Rough figures, taken from calculations and perturbed at random.

Entry for P_Ge at the a-Ti0.50Ge0.50/Ge contact (plane 3, site 1, 4 Ge neighbours, sample 2): approximate r2SCAN (VASP, unrelaxed, k points: 2) change in n-type Schottky barrier height = about -0.58 eV.
In the approximate HSE06+SOC description of Al0.4375Ga0.5625Sb/Al0.0625Ga0.9375Sb on GaSb(001), the barrier height for electrons going from Al0.4375Ga0.5625Sb to Al0.0625Ga0.9375Sb is about -0.54 eV.
Within the approximate r2SCAN approximation, the energy of partitioning from InP into In0.5Al0.5As for Sn_Al or Sn_In at the In0.5Al0.5As/InP(001) interface (impurity sheet density 1.43×10¹⁴ cm⁻²) takes the value about -0.21 eV.
For a zirconium–vacancy defect pair (Zr_{Sc}–V_{O}) in cubic O3Sc2 (Ia-3), approximate HSE06 gives the (2+/+) level relative to the valence band maximum as 2.97 eV.
Approximate PBE0 | a vacancy of O next to a vacancy of O in monoclinic ZrO2 (P21/c) (remark: at or just beyond a band edge in HSE06) | (2−/3−) level's depth below the conduction band minimum | 0.25 eV
Approximate r2SCAN+rVV10 with HSE06 band edges barrier height for holes going from PdS to FeSi for tetragonal PdS(101) on a cubic FeSi(110) substrate: -0.67 eV.
For tetragonal BaHfN2(001) on a cubic GaP(110) substrate, the barrier height for electrons going from GaP to BaHfN2 at the approximate r2SCAN+rVV10 with HSE06 band edges level of theory is about 0.94 eV.
Within the approximate HSE06 approximation, the metastable (5+/4+) level relative to the valence band maximum for a nitrogen–vacancy defect pair (N_{O}–V_{Zn}) in GaInO4Zn (P2/m, ordered mixed crystal) (remark: the host may rearrange around N_O–v_Zn(+5); N_O–v_Zn(+5) may not be converged; N_O–v_Zn can rearrange into a lower defect) takes the value 0.80 eV.
In the case of the orthorhombic LaYO3(001)/cubic AlSb(110) interface, the work of interfacial separation from approximate r2SCAN+rVV10 is about 1.84 J m-2.
[approximate r2SCAN] The diffusion activation energy for tungsten-vacancy-assisted migration of tungsten-site ruthenium in W is 4.83 eV.
System: a boron–magnesium defect pair (B_{Ga}–Mg_{Ga}) in GaN; functional: approximate HSE06; complex binding energy for neutral defects (positive = bound): about 0.03 eV.
In this work, the upper-bound migration barrier for 3D percolation for Zr migration by the interstitial mechanism in TiO2 (P42/mnm, rutile, charge +4) (remark: In r2SCAN a form with the displaced host atom further from the guest, or the host further rearranged, lies up to 0.5 eV below the lowest compact form) at the approximate r2SCAN level is about 1.3 eV.
For the (0/2−) level's depth below the conduction band minimum for N on O's site next to Y on Zr's site in HfZrO4 (Pc, an ordered alloy), the approximate HSE06 value is 3.09 eV.
We report the approximate HSE06 metastable (3+/2+) level's depth below the conduction band minimum for a magnesium–sulfur defect pair (Mg_{Ga}–S_{O}) in monoclinic Ga2O3 as 1.52 eV.
Here the metastable (−/2−) level relative to the valence band maximum for a zinc–vacancy defect pair (Zn_{Ga}–V_{As}) in AsGa (remark: the host may rearrange around Zn_Ga–v_As(-2)) is given by approximate r2SCAN as about -0.1 eV.
Modelling migration of the argon interstitial in bixbyite O3Sc2 (net charge 0) with approximate r2SCAN, one finds that the barrier to long-range migration in three dimensions is 2.7 eV.
